Q: What does ML-HSE06 hybrid DFT give for P on Sn's site in ZnSnP2 (I-42d) (remark: further charges may be stable)?
A: The transition level above valence band (+1/0) is 1.33 eV.

Task: estimate the ML-HSE06 hybrid DFT result for Zn_S in ZnS (R3m, #160) (remark: further charges may be stable).
Answer: transition level above valence band (+1/0) 2.04 eV

Q: What does ML-HSE06 hybrid DFT give for Co_Cu in AgCuAl2O4 (P-6m2, #187) (remark: further charges may be stable)?
A: The transition level above valence band (+1/0) is 0.90 eV.

Q: What does ML-HSE06 hybrid DFT give for W on Nb's site in NbSbO4 (Pna21) (remark: further charges may be stable)?
A: The transition level above valence band (+1/0) is 2.91 eV.

Task: estimate the ML-HSE06 hybrid DFT result for Te_Cd in MgCd7Te8 (F-43m, #216) (remark: further charges may be stable).
Answer: transition level above valence band (+1/0) 0.51 eV

Q: What does ML-HSE06 hybrid DFT give for F_S in CaZn3S4 (Cmc21, #36) (remark: further charges may be stable)?
A: The transition level above valence band (+1/0) is 2.91 eV.

Q: What does ML-HSE06 hybrid DFT give for Sn_Al in Ag2GaAlTe4 (I-4, #82) (remark: further charges may be stable)?
A: The transition level above valence band (+1/0) is 1.03 eV.

Task: estimate the ML-r2SCAN with HSE06 band edges result for Ge_Li in LiZnAs (P21/c, #14) (remark: further charges may be stable).
Answer: transition level above valence band (+1/0) 1.16 eV

Q: What does ML-DD-RSH-CAM give for I on Te's site in Li6MgTe4 (F-43m) (remark: further charges may be stable)?
A: The transition level above valence band (+1/0) is 3.67 eV.

Task: estimate the ML-DD-RSH-CAM result for Cr on Al's site in AgCd2AlTe4 (I-42m) (remark: further charges may be stable).
Answer: transition level above valence band (+1/0) 0.01 eV

Task: estimate the ML-r2SCAN+rVV10 with HSE06 band edges result for C on Se's site in YScSe3 (C2/m) (remark: further charges may be stable).
Answer: transition level above valence band (+1/0) 0.35 eV

Q: What does ML-r2SCAN+rVV10 with HSE06 band edges give for Se on Br's site in CsNb4Br11 (Pmma) (remark: further charges may be stable)?
A: The transition level above valence band (+1/0) is 0.10 eV.

Q: What does ML-HSE06 hybrid DFT give for H_O in Zr2GaCu3O6 (Cmm2, #35) (remark: further charges may be stable)?
A: The transition level above valence band (+1/0) is 1.08 eV.

Task: estimate the ML-HSE06 hybrid DFT result for C_As in Ti2Ir2AlAs (Pm, #6) (remark: further charges may be stable).
Answer: transition level above valence band (+1/0) 0.23 eV

Task: estimate the ML-HSE06 hybrid DFT result for Zn_Ag in Ag2ZnSiSe4 (I-42m, #121) (remark: further charges may be stable).
Answer: transition level above valence band (+1/0) 1.45 eV

Task: estimate the ML-HSE06 hybrid DFT result for Pm_Sr in SrZnAsF (P4/nmm, #129) (remark: further charges may be stable; 4f levels left out).
Answer: transition level above valence band (+1/0) 1.42 eV